Surrogate-model predictions

NiMnSb(111) [F-43m] grown on ZrMo2(111) [Fd-3m] by ML-estimated r²SCAN+rVV10 => work of separation (WoS) 4.04 J/m2
Li3N(11-20) [P6/mmm] grown on Ag2ZnSnS4(110) [I-42m] by ML-estimated r²SCAN+rVV10 => work of separation (WoS) 1.44 J/m2
Ni3C(11-23) [R-3c] grown on Ti5Si3(10-10) [P63/mcm] by ML-estimated r²SCAN+rVV10 => work of separation (WoS) 5.13 J/m2
Pd(111) [Fm-3m] grown on RuIn3(001) [P42/mnm] by ML-estimated r²SCAN+rVV10 (remark: this method failed a lab check: work of separation) => work of separation (WoS) 2.89 J/m2
YP(100) [Fm-3m] grown on LuMg(100) [Pm-3m] by ML-estimated r²SCAN+rVV10 => work of separation (WoS) 1.83 J/m2
LaZn(111) [Pm-3m] grown on GaN(10-10) [P63mc] by ML-estimated r²SCAN+rVV10 (remark: this method failed a lab check: work of separation) => work of separation (WoS) 2.18 J/m2
ZrTe(11-20) [P-6m2] grown on LaSn3(100) [Pm-3m] by ML-estimated r²SCAN+rVV10 => work of separation (WoS) 1.22 J/m2
Co2Si(101) [Pnma] grown on Ge2Sb2Te5(0001) [P-3m1] by ML-estimated r²SCAN+rVV10 (remark: this method failed a lab check: work of separation) => work of separation (WoS) 1.71 J/m2
Sr(111) coating on β-silicon nitride-type Si3N4(10−10) by ML-estimated r²SCAN+rVV10 (remark: this method failed its lab check) => interfacial cleavage energy 1.42 J/m2
Pt3Sn(111) coating on V2O5(001) by ML-estimated r²SCAN+rVV10 (remark: this method failed a lab check: a work of adhesion's change between two substrates) => interfacial cleavage energy 0.84 J/m2
Hf(0001) [P63/mmc] grown on Cu3VSe4(110) [P-43m] by ML-estimated r²SCAN+rVV10 (remark: this method failed a lab check: work of separation) => work of separation (WoS) 2.18 J/m2
R-3c Zr3O(11-23) on P42/mnm ZnF2(100) by ML-estimated r²SCAN+rVV10 (remark: this method failed a lab check: work of separation) => work of separation (WoS) 2.8 J/m2
AgLaOS(001) [P4/nmm] grown on RbGeI3(100) [Pm-3m] by ML-estimated r²SCAN+rVV10 => work of separation (WoS) 0.64 J/m2
Al3Sc(111) coating on NbSi2(0001) by ML-estimated r²SCAN+rVV10 (remark: this method has passed no lab check, and failed one on pairs that react) => interfacial cleavage energy 3.22 J/m2
FePd(001) [P4/mmm] grown on InSb(110) [F-43m] by ML-estimated r²SCAN+rVV10 (remark: this method failed a lab check: work of separation) => work of separation (WoS) 1.86 J/m2
YSi2(10-11) [P6/mmm] grown on NaHF2(11-20) [R-3m] by ML-estimated r²SCAN+rVV10 (remark: this method failed a lab check: work of separation) => work of separation (WoS) 0.67 J/m2